Approximate values from a learned model for materials that may not exist (not simulated directly).

[ML-r2SCAN] ordered Hf0.0625Zr0.9375O2(0 1 0) surface (Cmc21): ionization potential = 7.25 eV
[an ML model of a dielectric-dependent hybrid+SOC] AgSbO3/NaTaxNb1−xO3 (x = 0.75), coherently strained to (001)-oriented NaTa0.75Nb0.25O3 (remark: this method failed a lab check): conduction band offset Ec(second layer) − Ec(first layer) = 2.18 eV
[ML-r2SCAN] Sr-Ca-Pd-Au compound SrCaPdAu (F-43m): estimated E_gap = 0.00 eV
[ML-r2SCAN+rVV10 with HSE06 band edges] tetragonal InGaAs2(112) [zincblende (110)] deposited on orthorhombic Si2N2O(100), coincidence cell 4: valence band offset Ev(film) − Ev(substrate) = 2.23 eV
[ML-HSE06+SOC] Si1−xGex (x = 0.3125)/Si1−xSnx (x = 0.09375), coherently strained to (001)-oriented Si0.5Ge0.5 (remark: this method failed a lab check): conduction band offset Ec(second layer) − Ec(first layer) = -0.05 eV
[ML-r2SCAN] Nb2CF2 (P-3m1): estimated E_gap = 0.00 eV
[ML-HSE06+SOC] InAs0.8125P0.1875/In0.3125Al0.6875As0.375Sb0.625 on InP(110) (remark: this method failed a lab check): valence band offset Ev(first layer) − Ev(second layer) = -0.33 eV
[ML-r2SCAN] PrMnCoSi2 (praseodymium manganese cobalt silicide) (I-4m2), V_Si⁰ defect, Si-rich limit: E_form = 3.07 eV
[ML-HSE06] C16H36Ag2N8O8 (P-1), H vacancy (remark: further charges may be stable): E(+/0) - E_VBM = 0.98 eV
[ML-r2SCAN] CoSi on top of ZnTe(001): γ_int = 1.93 J/m2
[ML-r2SCAN+rVV10] NH4SbO2 (C222): mh* = 1.38 m0
[ML-r2SCAN with HSE06 band edges] Ta2Ni on InAlP2(001) (remark: this method failed a lab check): n-SBH = 1.09 eV
[ML-r2SCAN] Tl2Zr3S6 (thallium zirconium sulfide) (C2/m): average linear thermal expansion coefficient at 300 K = 16.4 ppm/K
[ML-r2SCAN] Ga5N4 (gallium nitride) (Pm), (1 0 0) surface plane: work function = 4.33 eV
[ML-r2SCAN+rVV10] Tl2Ge2Se3 (R-3m): estimated E_gap = 0.04 eV
[ML-r2SCAN] Al6Se2Br3O4 (Pc): formation enthalpy = -1.96 eV per atom